Calculated results with some random noise added

At the approximate HSE06 level, the tungsten-tin pair (W_In–Sn_In) in ZnGaInO4 [No. 10] (ordered alloy) shows a binding energy of the complex (positive = bound) for (Sn_In-W_In)²⁺ formed from Sn_In⁺ + W_In⁺ of -0.18 eV.

According to approximate HSE06, the tungsten-tin pair (W_In–Sn_In) in bixbyite In2O3 [No. 206] has a binding energy of the complex (positive = bound) for Fermi level at the conduction band minimum of -0.72 eV.